Surrogate-model predictions

When rhombohedral Ti8C5 (01-12) on cubic KMgF3 (100) is calculated with ML-estimated r2SCAN+rVV10 (remark: this method failed a lab check: work of separation), the work per unit area to separate the interface into two free surfaces is 0.68 J/m2. We ran ML-estimated r2SCAN+rVV10 on hexagonal Nb3Te4 (10-10) on orthorhombic Cu2GeTe3 (121) and found that its work per unit area to separate the interface into two free surfaces is 0.96 J/m2.